Estimates from a network trained on simulations for real and hypothetical materials (not simulated directly)

Compound; Space group; Theory; Bulk modulus [GPa]
Ag12Te; P4/nmm; ML-r²SCAN; 89
Pt2GeSb; P4mm; ML-r²SCAN; 125
Zn3Ni2Bi9Rh4; P63/m; ML-r²SCAN; 81
Sr2CuN2; I4/mmm; ML-r²SCAN+rVV10; 78
Sr6Zn2FeCoO12; R-3c; ML-r²SCAN+U; 119
RuAsO4; I41md; ML-r²SCAN; 236
La2CoGe2; C2/m; ML-r²SCAN; 65
Zn2Sn2Bi; P-1; ML-r²SCAN+rVV10; 54
Li2CdZn; F-43m; ML-r²SCAN; 43
IrSO; Imm2; ML-r²SCAN+rVV10; 174
Te4S2O13; Pm; ML-r²SCAN; 31
YNbB4; Pbam; ML-r²SCAN; 210
BaSrPt2O6; Pbcm; ML-r²SCAN; 108
CsZr8N11; P-3m1; ML-r²SCAN; 72
K2PtO3; Fddd; ML-r²SCAN; 69
Ba2Sn3Sb4; Ibam; ML-r²SCAN; 31
Ga4SnSb2Te; I-4; ML-r²SCAN; 49
RbInTe2As4P7; P21; ML-r²SCAN; 18
Co3SiRh2O8; Imma; ML-r²SCAN+U; 203
In4IrTi2N7; I4mm; ML-r²SCAN; 178
Li4CuAgPt2; I-42d; ML-r²SCAN+rVV10; 85
Re2Co5Pd8; P-4m2; ML-r²SCAN; 204
HfMoMn4; F-43m; ML-r²SCAN; 101
Hf3Zr8N9; Cmmm; ML-r²SCAN; 234
Ta5Ag; Cmmm; ML-r²SCAN; 192
Ce7Zr5N14; P-3; ML-GGA-PBEsol; 170
PaNiRhAl2; P4/nmm; ML-r²SCAN; 147
Ta3Ti5NbN6; Pmmm; ML-r²SCAN; 272
V2Ca4Fe2BaSiO6; Cmcm; ML-r²SCAN; 106
LaIn3GaPd2; P-1; ML-r²SCAN; 83
CaPd4Ta2; P42/mnm; ML-r²SCAN; 152
FrCl3; C2/m; ML-r²SCAN+rVV10; 14